# Approximate values from a learned model for real and hypothetical materials (not simulated directly)

[ML-RPBE] La4HfN5 (C2/m), (001) surface: adsorption energy of H by RPBE = -0.65 eV
[ML-r2SCAN] AgPtHf4 (#123), Hf–Ag antisite pair, charge: 0: energy to exchange two nearby atoms = 1.59 eV